Machine-learning estimates, not calculations

MoS2, Cl in interstitial configuration, q = -1, bulk 2H by ML-predicted r2SCAN => energy barrier for diffusion (excluding formation) 0.9 eV
cubic diamond (C), Mg on C's site next to Sb on C's site by ML-HSE06 (remark: shallow levels aren't counted) => E(0/-1) − E_VBM 3.69 eV